Estimated by a model fitted to DFT

Compound  Theory  Remark  Work of separation W_sep [J m⁻²]
P63/mmc Mg(10-11) on Fd-3m ZnGa2O4(111)  ML-predicted r2SCAN+rVV10  this method failed a lab check: work of separation  2.67
bcc W(100)/rutile RuO2(100) stack  ML-predicted r2SCAN+rVV10  -  4.72